Machine-learning estimates, not calculations

compound; space group; system; theory; remark; result
hexagonal GaN; -; Ga monovacancy adjacent to S at a site normally held by N; ML-HSE06; shallow levels aren't counted; 0/-1 ionization level above the VBM 1.5 eV
silicon; -; Pd on the Si sublattice immediately neighbouring interstitial Na; ML-estimated HSE06; shallow levels aren't counted; thermodynamic +1/0 level above the valence band 0.52 eV
wurtzite AlN; -; complex of an As_N substitution and a Be_Al substitution; ML-estimated HSE06; shallow levels aren't counted; position of the +4/+3 level above the VBM 0.25 eV
4H-SiC; -; Cl_C-Mn_C pair; ML-estimated HSE06; shallow levels aren't counted; +1/0 charge-state transition energy above the VBM 2.44 eV
β-Si3N4; -; one Mn atom in an interstitial position next to C substituting for N; estimated HSE06; shallow levels aren't counted; thermodynamic +1/0 level above the valence band 2.54 eV
HfO2; Pca21; Ta_Hf-Cu_i pair; ML-predicted HSE06; shallow levels aren't counted; transition level above valence band (+1/0) 4.69 eV
hexagonal La2O3; -; complex of Zn on the La sublattice and Al on the La sublattice at nearest-neighbour separation; ML-predicted HSE06; shallow levels aren't counted; -1/-3 ionization level above the VBM 4.8 eV
alpha-Al2O3; R-3c; Cl on the O sublattice directly beside the Fe_Al substitutional defect; estimated HSE06; shallow levels aren't counted; thermodynamic charge transition level (-2/-3) from the valence band 8.09 eV
β-Ga2O3; C2/m; one S atom in place of a host O atom and B occupying one Ga site on neighbouring sites; ML-estimated HSE06; shallow levels aren't counted; transition level above valence band (+2/0) 1.75 eV
HfZrO4; Pc; Lu_Zr-S_O pair, an ordered alloy; estimated HSE06; shallow levels aren't counted; transition level above valence band (+3/+1) 1.72 eV